# Approximate values from a learned model for known or invented materials

Calculations on CdSe/In0.5625Ga0.4375As on GaAs(001) with ML-HSE06 + SOC (remark: this method failed a lab check) yield a hole barrier from the first layer into the second of -0.76 eV.
With ML-r²SCAN+rVV10 with HSE06 band edges, we obtain for a TiS$_{2}$ contact to single-layer MoTe$_{2}$ (remark: this method failed a lab check) an electron barrier of 1.42 eV.
Calculations on MgTeO$_{3}$ (I4/mcm, tetragonal) with ML-r2SCAN yield a hole mass of 1.76 m_e.
With ML-r2SCAN, we obtain for Mn2Al2CuBiPd12 (C2) an estimated band gap of 0.00 eV.
Calculations on a Mo$_{5}$Si$_{3}$/GaN (10$\bar{1}$0) stack with ML-r2SCAN yield an interface energy of 2.06 J/m².
Calculations on amorphous S$_{51}$Si$_{10}$Te$_{39}$ with ML-r²SCAN+rVV10 (remark: a learned potential made the glass) yield a formation energy of -0.14 eV/atom.
With ML-r2SCAN, we obtain for amorphous Sc$_{0.45}$Al$_{0.44}$Si$_{0.11}$O$_{1.555}$ (remark: a learned potential made the glass) an estimated gap with tail states of 4.19 eV.
With ML-r²SCAN on a learned potential's paths, we obtain for molybdenum hopping between interstitial positions in WMo$_{2}$ (Fd$\bar{3}$m, cubic) (path: the easiest) a migration barrier of 0.30 eV.
Calculations on FeSi3Ir2Ru2 (R3) with ML-r2SCAN yield a plasma frequency of 2.63 eV.
Calculations on O vacancy in K3SmSb2O6 (P-3m1) (in the growth that favours it most) with ML-r²SCAN with HSE06 band edges (remark: further charges may be stable) yield a formation energy with Fermi level in mid gap of 1.37 eV.
With ML-HSE06 + SOC, we obtain for InAs/Al0.6875Ga0.3125As0.4375Sb0.5625 on GaSb(001) (remark: this method failed a lab check) a hole barrier from the first layer into the second of -0.18 eV.
Calculations on CaMnPd$_{6}$O$_{14}$ (C2/c, monoclinic) (temperature: 300) with ML-r2SCAN yield a mean lattice thermal conductivity with one isotope of each element at 300 K by the Boltzmann equation in r2SCAN of 18.8 W/(m K).
Calculations on the β-Al$_{1.25}$Ga$_{0.75}$O$_{3}$/β-In$_{0.25}$Ga$_{1.75}$O$_{3}$ heterojunction, pseudomorphic on β-Al$_{0.5}$In$_{0.5}$GaO$_{3}$(010) with an ML model of a dielectric-dependent hybrid + SOC (remark: this method failed a lab check) yield a hole barrier from the first layer into the second of -0.02 eV.
Calculations on the (311) surface of Zn (Fd-3m) with ML-r²SCAN+rVV10 yield a surface energy of 0.93 J/m².
Calculations on a NbIr/GaAs (001) stack with ML-r2SCAN yield an interface energy of 1.04 J/m².
With ML-r²SCAN+rVV10 on a learned potential's paths, we obtain for V$_{Sb}$ migration in Fe$_{6}$Ge$_{3}$Sb$_{2}$Se$_{8}$ (P4$_{2}$/mmc, tetragonal) (ion charge: 3, path: the easiest) a migration barrier of 1.22 eV.
Calculations on an isolated Hf solute atom in Re (Pm$\bar{3}$n, cubic) with ML-r2SCAN yield a heat of solution from its element of -0.06 eV.
Calculations on a TiIr$_{3}$/N-terminated diamond (110) stack with ML-r²SCAN with HSE06 band edges (remark: this method failed a lab check) yield an electron barrier of 2.79 eV.
With ML-r2SCAN, we obtain for ZnNi$_{8}$PtAu$_{8}$ (Fddd, orthorhombic) an estimated band gap of 0.00 eV.
With ML-r²SCAN+rVV10, we obtain for Cl and Ga on each other's sites in Na12Ag3GaCl16 (Im-3m) (charge: 0) an energy to exchange two nearby atoms of 2.17 eV.
Calculations on the (102) facet of CeRhMn$_{4}$Si$_{2}$ (P4/mmm, tetragonal) with ML-r2SCAN yield a surface energy of 1.52 J/m².
With ML-r²SCAN with HSE06 band edges, we obtain for an oxygen vacancy in TlLu$_{7}$Ta$_{8}$O$_{32}$ (C2, monoclinic) (remark: further charges may be stable) a transition level above valence band (+1/0) of 3.22 eV.
With ML-HSE06, we obtain for the (0001) facet of HfTe$_{2}$ (P$\bar{3}$m1, trigonal) (from the bulk band edges) an ionization potential of 5.25 eV.
Calculations on a NbRh$_{3}$/ZnO (000$\bar{1}$) stack with ML-r²SCAN with HSE06 band edges (remark: this method failed a lab check) yield an electron barrier of 0.11 eV.